| Compound | Symmetry | Case | Functional | Remark | Result |
|---|---|---|---|---|---|
| LaSbO4 | P21/c | - | ML-r²SCANh | without LO-TO splitting | highest zone-center phonon 763 cm-1 |
| CeEuCl₃ | C2/m | - | ML-r²SCAN+U | - | electron effective mass 4.8 m_e |
| Si₂TiAl₃ | R-3m | - | ML-DFT-r2SCAN | - | shear modulus 71 GPa |
| AuNb₂S₄ | P3m1 | - | ML-r²SCAN+rVV10 | - | plasma frequency 2.47 eV |
| K₂IF₇ | C2/c | at 300 K | ML-DFT-r2SCAN | - | isotopically pure lattice thermal conductivity 0.69 W/(m K) |
| Mn2O3 | P-4 | - | ML-r²SCAN+U and HSE06 | - | static dielectric constant 14.5 |
| NiPa₄S₈ | C2/m | - | ML-DFT-r2SCAN | - | shear modulus 32.4 GPa |
| Cu₂MgSiSe₃S | Cm | at 300 K | ML-DFT-r2SCAN | - | isotopically pure lattice thermal conductivity 4.6 W/(m K) |
| amorphous Mg63Hf37 oxide | - | - | ML-DFT-r2SCAN | a learned potential made the glass | static dielectric constant 14.4 |
| amorphous Si63Al29Mg8 oxide | - | - | ML-r²SCAN+rVV10 | a learned potential made the glass | formation energy -3.02 eV/atom |
| Ga₆S₇ | C2/m | - | ML-DFT-r2SCAN | - | electron effective mass 0.57 m_e |
| Sr3Ga2P4 | C2/c | - | ML-DFT-r2SCAN | - | electron effective mass 0.67 m_e |
| WSeS (tungsten sulfide selenide) | Cm | point defect W_S, in the growth that favours it most | ML-r²SCAN+rVV10 with HSE06 band edges | further charges may be stable | formation energy with Fermi level in mid gap 4.87 eV |
| a-SiO₂/a-HfO₂ heterostructure with a ternary oxide interlayer of 75 cation% Ga and 25 cation% Ce | - | - | ML-DFT-r2SCAN | a learned potential made the glass; this method failed a lab check; the HfO2 is largely crystalline | threshold shift -0.109 V |
| MnThSe₃ | Cmcm | - | ML-DFT-r2SCAN | - | bulk modulus 74 GPa |
| ullmannite-type BiIrSe | - | point defect Br_Se | ML-DFT-HSE06 | further charges may be stable | transition level above valence band (+1/0) 1.15 eV |
| In₀.₁₂₅Ga₀.₈₇₅As₀.₈₁₂₅P₀.₁₈₇₅/Ge₀.₉₀₆₂₅Si₀.₀₉₃₇₅, coherently strained to (001)-oriented GaAs | - | - | ML-HSE06+SOC | this method failed a lab check | electron barrier from the first layer into the second 0.04 eV |
| FrEuZnTe₃ | Cmcm | - | ML-r²SCAN+rVV10 | - | formation energy -1.18 eV/atom |
| amorphous Fe₇₃Hf₁₁W₅B₁₁ | - | - | ML-DFT-r2SCAN | a learned potential made the glass | formation energy 0.07 eV/atom |
| NaCu₂O₄ | Fmm2 | - | ML-DFT-r2SCAN | - | static dielectric constant 9.9 |
| SrGe₂O₅ | I-43d | - | ML-DFT-r2SCAN | - | mean linear thermal expansion at 300 K 7.6 ppm/K |
| AlMo6S8 | P-1 | - | ML-DFT-r2SCAN | - | formation energy -0.82 eV/atom |
| SbKrF₇ | P2₁/c | - | ML-r²SCAN+rVV10 | - | formation energy -1.71 eV/atom |
| body-centered cubic columbium | - | Mn at infinite dilution | ML-DFT-r2SCAN | - | heat of solution from its element 0.19 eV |